# Machine-learning estimates for possibly hypothetical materials (not first-principles results)

crystal & method & remark & low-frequency dielectric constant \\
\hline
amorphous N56Si44 oxide & ML-r2SCAN & a learned potential made the glass & 5.57 \\
amorphous N83P17 oxide & ML-r2SCAN & a learned potential made the glass & 7.21 \\
amorphous Si57Sr25Pb10B8 oxide & ML-r2SCAN & a learned potential made the glass & 7.8 \\
amorphous Te0.76La0.17Ti0.07O1.915 & ML-r2SCAN & a learned potential made the glass & 20.7 \\
amorphous In0.53Si0.23Sn0.13Ga0.11O1.68 & ML-r2SCAN & a learned potential made the glass & 12.3 \\
amorphous Se18Si52Te30 & ML-r2SCAN & a learned potential made the glass & 10.2 \\
amorphous Zr65La30P5 oxide & ML-r2SCAN & a learned potential made the glass & 23.1 \\
amorphous AlLaOxNy (Al:La = 92:8, O:N = 50:50) & ML-r2SCAN & a learned potential made the glass & 11.2 \\
amorphous Ge40S36Te24 & ML-r2SCAN & a learned potential made the glass & 15.1 \\
amorphous Nb0.5Ti0.43Zr0.07O2.25 & ML-r2SCAN & a learned potential made the glass & 27.2 \\
amorphous Ge78Ti15Mg7 oxide & ML-r2SCAN & a learned potential made the glass & 7.49 \\
amorphous SiAlOxNy (Si:Al = 63:37, O:N = 56:44) & ML-r2SCAN & a learned potential made the glass & 7.5 \\
amorphous Zn0.63In0.2Ga0.17O1.185 & ML-r2SCAN & a learned potential made the glass & 13.2 \\
amorphous Zn0.52B0.48O1.24 & ML-r2SCAN & a learned potential made the glass & 8.4 \\
amorphous Zr72Si19Ge9 oxide & ML-r2SCAN & a learned potential made the glass & 17.0 \\
amorphous In0.52La0.27Hf0.21O1.605 & ML-r2SCAN & a learned potential made the glass & 19.5 \\
amorphous BSiOxNy (B:Si = 67:33, O:N = 61:39) & ML-r2SCAN & a learned potential made the glass & 4.43 \\
amorphous YAlOxNy (Y:Al = 81:19, O:N = 39:61) & ML-r2SCAN & a learned potential made the glass & 20.1 \\
amorphous Si53B47 oxynitride with 48% N & ML-r2SCAN & a learned potential made the glass & 5.04 \\
amorphous Ni93Al7 oxynitride with 62% N & ML-r2SCAN & a learned potential made the glass & 15.3 \\
amorphous Hf81Lu19 oxide & ML-r2SCAN & a learned potential made the glass & 18.3 \\
amorphous AlSiYBOxNy (Al:Si:Y:B = 45:38:12:5, O:N = 17:83) & ML-r2SCAN & a learned potential made the glass & 10.9 \\
amorphous Ge29Sb4S51Se16 & ML-r2SCAN & a learned potential made the glass & 7.17 \\
amorphous Ti0.66Ga0.34O1.83 & ML-r2SCAN & a learned potential made the glass & 22.4 \\
amorphous Bi0.49B0.42Na0.09O1.41 & ML-r2SCAN & a learned potential made the glass & 16.9 \\
amorphous SiLuOxNy (Si:Lu = 77:23, O:N = 66:34) & ML-r2SCAN & a learned potential made the glass & 8.1 \\
amorphous Cr73Bi14Pb13 oxide & ML-r2SCAN & a learned potential made the glass & 14.9 \\
amorphous Ta0.76Lu0.24O2.26 & ML-r2SCAN & a learned potential made the glass & 17.1 \\
amorphous Si26Ge51Ta23 & ML-r2SCAN & a learned potential made the glass & 20.0 \\
amorphous Si92W8 oxide & ML-r2SCAN & a learned potential made the glass & 4.09 \\
amorphous Si0.7Al0.15B0.1P0.05O1.9 & ML-r2SCAN & a learned potential made the glass & 4.05 \\
amorphous Sn0.81Ga0.19O1.905 & ML-r2SCAN & a learned potential made the glass & 14.2 \\